At the ML-r2SCAN with hybrid band edges level, Ga₂AsP with an a-Ti₀.₉Ba₀.₁O₁.₉ overlayer (remark: a learned potential made the glass; this method failed a lab check) shows a conduction band offset (CBO, Ti₀.₉Ba₀.₁O₁.₉ relative to Ga₂AsP) of 0.35 eV.
According to ML-r2SCAN with hybrid band edges, AlGaAs₂ with an a-Hf₀.₉Al₀.₁O₁.₉₅ overlayer (remark: a learned potential made the glass; this method failed a lab check) has a conduction band offset (CBO, Hf₀.₉Al₀.₁O₁.₉₅ relative to AlGaAs₂) of 1.39 eV.
At the ML-r2SCAN with hybrid band edges level, silicon with an a-Sc₀.₇Mg₀.₃O₀.₈₂N₀.₃₅ overlayer (remark: a learned potential made the glass; this method failed a lab check) shows a conduction band offset (CBO, Sc₀.₇Mg₀.₃O₀.₈₂N₀.₃₅ relative to Si) of 1.23 eV.
According to ML-r2SCAN with hybrid band edges, gallium nitride with an a-Tm₀.₉Mg₀.₁O₁.₄₅ overlayer (remark: a learned potential made the glass; this method failed a lab check; 4f levels left out) has a conduction band offset (CBO, Tm₀.₉Mg₀.₁O₁.₄₅ relative to GaN) of 1.36 eV.
At the ML-r2SCAN with hybrid band edges level, AlGaAs₂ with an a-Sc₀.₈Zr₀.₂O₁.₆ overlayer (remark: a learned potential made the glass; this method failed a lab check) shows a conduction band offset (CBO, Sc₀.₈Zr₀.₂O₁.₆ relative to AlGaAs₂) of 1.18 eV.
At the ML-r2SCAN with hybrid band edges level, single-layer tungsten diselenide with an a-B₂O₃ overlayer (remark: a learned potential made the glass; this method failed a lab check) shows a conduction band offset (CBO, B₂O₃ relative to WSe₂) of 2.89 eV.
According to ML-r2SCAN with hybrid band edges, single-layer molybdenum ditelluride with an a-HfPbO₄ overlayer (remark: a learned potential made the glass; this method failed a lab check) has a conduction band offset (CBO, HfPbO₄ relative to MoTe₂) of 1.08 eV.
According to ML-r2SCAN with hybrid band edges, amorphous La0.7Nb0.3O1.8 on 4H-SiC (remark: a learned potential made the glass; this method failed a lab check) has a conduction band offset (CBO, La₀.₇Nb₀.₃O₁.₈ relative to 4H-SiC) of 0.07 eV.
At the ML-r2SCAN with hybrid band edges level, single-layer tungsten disulfide with an a-Hf₀.₅Sn₀.₅O₁.₂₂N₀.₅₂ overlayer (remark: a learned potential made the glass; this method failed a lab check) shows a conduction band offset (CBO, Hf₀.₅Sn₀.₅O₁.₂₂N₀.₅₂ relative to WS₂) of 0.06 eV.
According to ML-r2SCAN with hybrid band edges, amorphous Si0.6Ho0.4O1.8 on GaN (remark: a learned potential made the glass; this method failed a lab check; 4f levels left out) has a conduction band offset (CBO, Si₀.₆Ho₀.₄O₁.₈ relative to GaN) of 3.05 eV.
According to ML-r2SCAN with hybrid band edges, gallium nitride with an a-Al₀.₉Ho₀.₁Te₁.₂₉N₀.₁₄ overlayer (remark: a learned potential made the glass; this method failed a lab check; 4f levels left out) has a conduction band offset (CBO, Al₀.₉Ho₀.₁Te₁.₂₉N₀.₁₄ relative to GaN) of 1.38 eV.
According to ML-r2SCAN with hybrid band edges, gallium nitride with an a-B₀.₆Zn₀.₄O₀.₇₉N₀.₃₄ overlayer (remark: a learned potential made the glass; this method failed a lab check) has a conduction band offset (CBO, B₀.₆Zn₀.₄O₀.₇₉N₀.₃₄ relative to GaN) of 2.33 eV.
At the ML-r2SCAN with hybrid band edges level, gallium nitride with an a-Ge₀.₈Si₀.₂O₁.₂₂N₀.₅₂ overlayer (remark: a learned potential made the glass; this method failed a lab check) shows a conduction band offset (CBO, Ge₀.₈Si₀.₂O₁.₂₂N₀.₅₂ relative to GaN) of 1.07 eV.
At the ML-r2SCAN with hybrid band edges level, single-layer molybdenum disulfide with an a-Hf₀.₈Sr₀.₂O₁.₈ overlayer (remark: a learned potential made the glass; this method failed a lab check) shows a conduction band offset (CBO, Hf₀.₈Sr₀.₂O₁.₈ relative to MoS₂) of 3.06 eV.
According to ML-r2SCAN with hybrid band edges, amorphous Ga0.5Zr0.5O1.07N0.46 on monolayer MoS2 (remark: a learned potential made the glass; this method failed a lab check) has a conduction band offset (CBO, Ga₀.₅Zr₀.₅O₁.₀₇N₀.₄₆ relative to MoS₂) of 1.40 eV.
At the ML-r2SCAN with hybrid band edges level, gallium arsenide with an a-SbO₁.₅₂N₀.₆₅ overlayer (remark: a learned potential made the glass; this method failed a lab check) shows a conduction band offset (CBO, Sb₁O₁.₅₂N₀.₆₅ relative to GaAs) of 0.77 eV.